Q: What does ML-DFT (r2SCAN) give for Al3PtCa3Si2 [No. 189]?
A: The bulk modulus is 77 GPa.

Q: What does ML-DFT (r2SCAN) give for AlMgSc3 [No. 63]?
A: The plasma frequency is 2.34 eV.

Task: estimate the ML-DFT (r2SCAN) result for Pd3K4S2 [No. 38].
Answer: plasma frequency 1.13 eV

Task: estimate the ML-r2SCAN+rVV10 result for a (1-11) slab of ZnGeP2 [No. 1].
Answer: surface energy 1.04 J/m2

Q: What does ML-DFT (r2SCAN) give for amorphous Al42La31Si27 oxide (remark: a learned potential made the glass)?
A: The predicted gap with tail states is 4.34 eV.

Task: estimate the ML-r2SCAN, without spin-orbit coupling, over all directions result for Al13ScN14 [No. 143].
Answer: electron effective mass 0.36 m_e

Task: estimate the ML-r2SCAN with HSE06 band edges result for the point defect Li_Mg in Mg2SiO4 [No. 62] (under the most favorable growth conditions for the defect) (remark: further charges may be stable).
Answer: formation energy with Fermi level in mid gap -0.09 eV

Task: estimate the ML-DFT (PBEsol) result for ScPd6As [P4/mmm].
Answer: resistivity at 300 K 23.5 μΩ cm

Task: estimate the ML-DFT (r2SCAN) result for the Rh3Ta/amorphous HfO2 interface, interfacial oxygen 2 nm⁻² (remark: a learned potential made the glass).
Answer: unrelaxed work of separation 2.81 J/m²

Q: What does ML-DFT (r2SCAN) give for Tl2PbNb2O7 [C2/m]?
A: The electronic permittivity is 6.14.

Q: What does an ML model of a dielectric-dependent hybrid+SOC give for the β-AlxIn1−xGaO3 (x = 0.5)/β-(AlxGa1−x)2O3 (x = 0.625) heterojunction (substrate: β-Al0.5Ga1.5O3(001)) (remark: this method failed a lab check)?
A: The electron barrier from the first layer into the second is 1.22 eV.

Task: estimate the ML-r2SCAN+rVV10 result for amorphous Si25.2Al6.5P2.4O66 (remark: a learned potential made the glass).
Answer: density 2.29 g/cm³

Task: estimate the ML-DFT (r2SCAN) result for Sn3Au4CaBa2 [No. 115].
Answer: formation energy -0.72 eV/atom

Q: What does ML-r2SCAN+rVV10 give for Immm Na2PtO2(001) on Ia-3 Lu2O3(110) (remark: this method failed a lab check)?
A: The work of separation is 1.38 J/m².

Q: What does ML-r2SCAN+rVV10 with HSE06 band edges give for the CoSi2 (110)–1L MoSe2 interface (remark: this method failed a lab check)?
A: The electron barrier is 0.68 eV.

Task: estimate the ML-DFT (r2SCAN) result for La3Cu3P4 [I-43d].
Answer: hole mass 0.98 m_e

Task: estimate the ML-r2SCAN+rVV10 with HSE06 band edges result for Pbcn Rh2O3(100) on Pnma Na2S5(001), fit 3.
Answer: valence offset (film less substrate) 0.15 eV

Q: What does ML-GW (G0W0 from HSE06) give for Ba6TeSe2S3 [No. 12]?
A: The predicted band gap is 3.47 eV.

Task: estimate the ML-r2SCAN+rVV10 with HSE06 band edges result for I4/mmm Y2BiO2 (001) on top of Fd-3m La2Zr2O7 (110) (remark: this method failed a lab check).
Answer: electron barrier 1.28 eV

Task: estimate the ML-r2SCAN+D3 result for amorphous Ge9Sb6As8Te77 (remark: a learned potential made the glass).
Answer: predicted gap without tail states 0.91 eV

Q: What does ML-r2SCAN with HSE06 band edges give for Ni2In3 deposited on AlSb (110) (remark: this method failed a lab check)?
A: The electron barrier is 0.97 eV.

Task: estimate the ML-r2SCAN+rVV10 result for the neutral point defect V_Bi in Bi6In8Ca [No. 148] (bismuth-rich environment).
Answer: formation energy 0.82 eV

Task: estimate the ML-r2SCAN+rVV10 result for a film of Pm-3m SrTl (111) on P-3m1 SrMg2As2 (0001) (remark: this method failed a lab check).
Answer: work of separation 0.98 J/m²

Q: What does ML-r2SCAN+D3 give for Y5Se2 [No. 15]?
A: The shear modulus is 25.1 GPa.